MnRhSiTi (F-43m, no. 216), calculated at 300 K
functional: ML-r2SCAN
isotopically pure lattice thermal conductivity: 27.8 W/(m K)

amorphous Hf58La42 oxynitride with 13% N
functional: ML-r2SCAN with HSE06's shift
remark: a learned potential made the glass; this method failed a lab check
predicted Tauc gap: 4.05 eV